Estimates, from a fitted model

ML-estimated Debye characteristic temperature [K]:
Pr0.2Sr0.8Pb3: 135
YScCu4: 291
Cr2BaSb2: 217
SrFeB3: 599
Ni0.85V2Li0.8Se3.2: 275
Fe0.24Rh1.76: 452
CeNiBi: 228
Er6InTe2: 194